Surrogate-model predictions (not first-principles results):

NdNbO₄ (P2/c) by ML-r2SCAN, quasi-harmonic to first order → direction-averaged linear expansion coefficient αL(300 K) computed with the r2SCAN functional 8.1 ppm/°C
Ti₃MnGe₆Ir₂ (Imm2) by ML-DFT-r2SCAN → mean linear CTE at 300 K 10.4 ppm/°C
Ba₂MnCu₃S₇ (Pmmm) by ML-r2SCAN, quasi-harmonic to first order → direction-averaged linear expansion coefficient αL(300 K) computed with the r2SCAN functional 17.1 ppm/°C
Sc₄ZnC₂S (P6̄m2) by ML-DFT-r2SCAN → mean linear CTE at 300 K 10.5 ppm/°C
Ba8GaSn2 (C2/m) by ML-DFT-r2SCAN → mean linear CTE at 300 K 18.7 ppm/°C
Al2Co3B14Ru9 (Cc) by ML-r2SCAN, quasi-harmonic to first order → direction-averaged linear expansion coefficient αL(300 K) computed with the r2SCAN functional 6.2 ppm/°C
LaZr2GaCu4 (Fm-3m) by ML-DFT-r2SCAN → mean linear CTE at 300 K 13.3 ppm/°C
Fe2YAl (Fm-3m) by ML-r2SCAN, quasi-harmonic to first order → direction-averaged linear expansion coefficient αL(300 K) computed with the r2SCAN functional 16.0 ppm/°C
Hf3InB5 (F222) by ML-DFT-r2SCAN → mean linear CTE at 300 K 6.6 ppm/°C
Co₂₁Ge₂B₆ (Fm3̄m) by ML-DFT-r2SCAN → mean linear CTE at 300 K 12.6 ppm/°C
Cs₈KYZr₃Sb₄As₄ (C2) by ML-r2SCAN+rVV10, quasi-harmonic to first order → direction-averaged linear expansion coefficient αL(300 K) computed with the r2SCAN functional 19.4 ppm/°C
Ta₇Zn₂Rh₃W₂ (Pm3̄m) by ML-r2SCAN, quasi-harmonic to first order → direction-averaged linear expansion coefficient αL(300 K) computed with the r2SCAN functional 6.6 ppm/°C
TaMoRh₆ (P6̄m2) by ML-DFT-r2SCAN → mean linear CTE at 300 K 7.5 ppm/°C
Y4Sc3Ti3Co9Cu (Pmm2) by ML-r2SCAN, quasi-harmonic to first order → direction-averaged linear expansion coefficient αL(300 K) computed with the r2SCAN functional 10.3 ppm/°C
Mg₉VSi₂O₁₅ (Fm3̄m) by ML-r2SCAN, quasi-harmonic to first order → direction-averaged linear expansion coefficient αL(300 K) computed with the r2SCAN functional 8.8 ppm/°C
LiInAlSbO₆ (Pca2₁) by ML-DFT-r2SCAN → mean linear CTE at 300 K 8.8 ppm/°C
FeNiCu (P4/nmm) by ML-r2SCAN, quasi-harmonic to first order → direction-averaged linear expansion coefficient αL(300 K) computed with the r2SCAN functional 13.0 ppm/°C
Ta₅N₆ (P6₃/mcm) by ML-DFT-r2SCAN → mean linear CTE at 300 K 5.8 ppm/°C
La₅Ti₇V₆Ag₄ (Pmmn) by ML-r2SCAN, quasi-harmonic to first order → direction-averaged linear expansion coefficient αL(300 K) computed with the r2SCAN functional 10.8 ppm/°C
Ca₂PbO₄ (Pbam) by ML-r2SCAN, quasi-harmonic to first order → direction-averaged linear expansion coefficient αL(300 K) computed with the r2SCAN functional 11.1 ppm/°C
LaCuHf₂O₈ (P1̄) by ML-r2SCAN, quasi-harmonic to first order → direction-averaged linear expansion coefficient αL(300 K) computed with the r2SCAN functional 6.0 ppm/°C
La₂Tb₂Ge₂GaAl (P4̄m2) by ML-r2SCAN, quasi-harmonic to first order → direction-averaged linear expansion coefficient αL(300 K) computed with the r2SCAN functional 12.4 ppm/°C
Dy₄Y₃Sc (Cmcm) by ML-DFT-r2SCAN → mean linear CTE at 300 K 10.3 ppm/°C
Sc₄Co₂Ga₅ (P2/m) by ML-r2SCAN, quasi-harmonic to first order → direction-averaged linear expansion coefficient αL(300 K) computed with the r2SCAN functional 13.4 ppm/°C
Cu7Si4Ag (I4122) by ML-DFT-r2SCAN → mean linear CTE at 300 K 16.8 ppm/°C
Sr₂IrO₄ (I4₁/acd) by ML-DFT-r2SCAN → mean linear CTE at 300 K 9.0 ppm/°C
Mg5Al14Si5P24 (P1) by ML-DFT-r2SCAN → mean linear CTE at 300 K 3.8 ppm/°C
YCoNi₂ (P3̄) by ML-r2SCAN, quasi-harmonic to first order → direction-averaged linear expansion coefficient αL(300 K) computed with the r2SCAN functional 11.7 ppm/°C
Sn (P63/mmc) by ML-r2SCAN, quasi-harmonic to first order → direction-averaged linear expansion coefficient αL(300 K) computed with the r2SCAN functional 9.4 ppm/°C
PdSi₂O₆ (P4₂/mnm) by ML-r2SCAN, quasi-harmonic to first order → direction-averaged linear expansion coefficient αL(300 K) computed with the r2SCAN functional 4.7 ppm/°C
Mg5Bi2 (C2/c) by ML-r2SCAN+rVV10, quasi-harmonic to first order → direction-averaged linear expansion coefficient αL(300 K) computed with the r2SCAN functional 21.2 ppm/°C
Li₂NaGaAs₂ (Cmce) by ML-r2SCAN+rVV10, quasi-harmonic to first order → direction-averaged linear expansion coefficient αL(300 K) computed with the r2SCAN functional 22.0 ppm/°C